Estimated by a model fitted to DFT

When Mn(i) in the +2 charge state in HfO2 (polar orthorhombic) is calculated with ML-r2SCAN, the migration enthalpy is 2.7 eV.
When C on Te's site next to Cl on Te's site in zinc-blende CdTe is calculated with ML-estimated HSE06, the energy lowering upon pairing, C_Te(-2) + Cl_Te(+1) → C_Te–Cl_Te(-1) is 0.59 eV.
When vacancy-assisted Fe on Si sites (with V_Si) carrying total charge +2 in SiC (P63mc) (4H) is calculated with surrogate r2SCAN, the long-range migration barrier is 5.65 eV.
When the Nb_B-V_N pair in BN (F-43m) is calculated with surrogate HSE06, the energy gain upon Nb_B(+1) + v_N(+1) → Nb_B–v_N(+2) is 2.19 eV.
When the 1NN complex of a single Li interstitial with an extra Co atom between lattice sites in diamond cubic Si is calculated with ML-HSE06, the binding energy (positive if they attract) (Co_i(+1) + Li_i(+1) → Co_i–Li_i(+2)) is -0.28 eV.
When Re on interstitial sites carrying total charge 0 in Si2N2O (Cmc21) (orthorhombic) is calculated with surrogate HSE06, the migration energy is 0.83 eV.
We ran ML-HSE06 on a nearest-neighbor pair of Ti substituting for W and Ta in place of one W atom in bulk 2H-WS2 and found that its binding energy of the complex formed via Ta_W(-1) + Ti_W(0) → Ta_W–Ti_W(-1) is -0.05 eV.
We ran estimated HSE06 on the nearest-neighbour configuration of Sr occupying one In site and one Zn atom in place of a host Ga atom in In0.5Ga0.5As, with In and Ga in alternate (001) planes (the real alloy is mostly random) (remark: shallow levels aren't counted) and found that its E(0/-1) − E_VBM is 0.07 eV.